Q: What does ML-r2SCAN+D4 give for SbScSe₃(001) in #11?
A: The γ_surf is 0.11 J m⁻².

Q: What does ML-DFT-r2SCAN give for Pd₅PtSn₂ in #55?
A: The plasma frequency is 2.23 eV.

Q: What does ML-r2SCAN+rVV10 with HSE06 band edges give for ZrSe₂ monolayer on a Rh (111) electrode (remark: this method failed a lab check)?
A: The electron injection barrier is 0.41 eV.

Q: What does ML-DFT-r2SCAN give for the (011) surface of Ti4Au5C3 in Pmmn?
A: The WF is 4.37 eV.

Task: estimate the ML-r2SCAN+rVV10 with HSE06 band edges result for a Cu (001) coating on NaF (110).
Answer: electron injection barrier 3.41 eV

Q: What does ML-r2SCAN+rVV10 with HSE06 band edges give for C2/m TaAs2(20-1) on P63/mmc MoS2(0001) (remark: this method failed a lab check)?
A: The electron injection barrier is 0.81 eV.

Task: estimate the ML-r2SCAN+rVV10 result for F₄O₅Tc₂ in #150 (temp. 300 K).
Answer: phonon thermal conductivity of the isotopically pure crystal 1.09 W/m-K

Q: What does ML-DFT-r2SCAN give for Cu₃GeS₂Se₂ in #42?
A: The bulk elastic modulus is 79 GPa.

Q: What does ML-r2SCAN with HSE06 band edges give for Ta₂C/AlP (001) (remark: this method failed a lab check)?
A: The electron injection barrier is 0.47 eV.

Q: What does ML-DFT-r2SCAN give for F₆MgSn₂ in #14?
A: The predicted band gap is 4.60 eV.

Task: estimate the ML model of a learned potential result for amorphous Te₇₈Se₁₀As₉Ge₃.
Answer: ρ_mass 5.54 g/cc

Task: estimate the ML-DFT-r2SCAN result for the (0001) surface of InCo10SiAu in P-3m1.
Answer: WF 4.59 eV